Task: estimate the ML-HSE result for C₉H₁₄N₂O₂ (P2₁, monoclinic).
Answer: predicted E_gap 5.32 eV

Q: What does ML-HSE give for NaP3H2 (Cc)?
A: The predicted E_gap is 2.71 eV.

Q: What does ML-HSE06 with spin-orbit coupling give for Ag1 K3 S2 (P1̄, triclinic)?
A: The predicted E_gap is 3.01 eV.

Task: estimate the ML-HSE result for C1 Mg2 Sc1 Te1 (P4/mmm, tetragonal).
Answer: predicted E_gap 0.00 eV